Rough figures, taken from calculations and perturbed at random.

Approximate DFT-HSE06 predicts the ε(0/2+) − Ev for the hafnium–scandium complex (HfZr–ScZr) in monoclinic ZrO2 (No. 14) to be 0.5 eV.
Using approximate DFT-HSE06, we find that the ε(−/3+) − Ev for the carbon–tantalum complex (CO–TaHf) in HfZrO4 (No. 7, ordered mixed crystal) is about 3.0 eV.
The value we adopt for the approximate DFT-HSE06 ε(+/2+) − Ev of the lanthanum–vacancy complex (LaCa–VF) in CaF2 (No. 225) (remark: La_Ca–v_F(+2) is lower with its parts further apart) is about 6.6 eV.
In the approximate DFT-HSE06 description of the vacancy–hydrogen complex (V(O)–H(i)) in hexagonal La2O3 (No. 164), the ε(3−/2−) − Ev is 4.73 eV.
Note that the approximate DFT-r2SCAN ε(7−/5−) − Ev for the lanthanum–tungsten complex (LaZr–WHf) in HfZrO4 (No. 7, ordered mixed crystal) (remark: some electrons of La_Zr–W_Hf(-5) may be the host's own; La_Zr–W_Hf(-5) may not be converged; La_Zr–W_Hf(-7) may not be converged; some electrons of La_Zr–W_Hf(-7) may be the host's own; the host may rearrange around La_Zr–W_Hf(-7)) is about 4.92 eV.
Approximate DFT-HSE06 | In on Ge's site next to In on Ge's site in diamond-cubic Ge (Fd-3m) | ε(−/0) − Ev | about 0.17 eV
In the approximate DFT-HSE06 description of the aluminum–carbon complex (AlZr–CO) in HfZrO4 (No. 7, ordered mixed crystal), the ε(3−/0) − Ev is about 3.51 eV.
